Estimates, from a fitted model

# ML-estimated bandgap [electronvolts]; ML-estimated room-temperature thermal conductivity [W/(m K)]
V<sub>4</sub>NdHO<sub>12</sub>: 2.66, 2.22
Hg<sub>0.51</sub>Zn<sub>0.49</sub>Te: 0.65, 1.34
Al<sub>0.97</sub>Ga<sub>0.03</sub>As: 2.24, 35.3
CdSe<sub>0.84</sub>Te<sub>0.16</sub>: 1.53, 2.80
Y<sub>0.9</sub>N<sub>0.1</sub>Br<sub>3</sub>: 3.62, 1.03
PdLi<sub>2</sub>Se<sub>8</sub>: 1.23, 1.47
Fe2Cu0.1Ni0.9OsO6: 1.08, 5.7
GaP<sub>0.89</sub>As<sub>0.11</sub>: 2.13, 28.6
ScRbSe2: 2.40, 1.99
InGaCe<sub>4</sub>S<sub>9</sub>: 2.07, 1.07
HfOF: 1.23, 5.0
TlAgSbSe<sub>0.4</sub>S<sub>2.6</sub>: 1.61, 0.309
RbB<sub>2</sub>Ag<sub>3</sub>S<sub>5</sub>: 2.76, 0.50
Li<sub>0.2</sub>S<sub>0.8</sub>: 2.34, 2.27
WMnCdO<sub>6</sub>: 2.36, 2.77
Nb<sub>2</sub>W<sub>3</sub>O<sub>10.45</sub>N<sub>0.55</sub>: 1.30, 3.89
Nd<sub>4</sub>Se<sub>3</sub>O<sub>3.85</sub>N<sub>0.15</sub>: 1.85, 2.27
CuIn0.89Ti0.11Se2: 1.15, 2.22
AgGa<sub>0.64</sub>In<sub>0.36</sub>Se<sub>2</sub>: 1.58, 0.63
Cd<sub>4</sub>N<sub>3</sub>: 0.47, 5.3
GeIn3SbO7: 2.96, 2.06
Na1.6K0.4Mn2S3O12: 5.67, 1.79
FeSb1.5As0.5: 0.05, 4.43
SmTl₃As₂S₈: 1.80, 0.54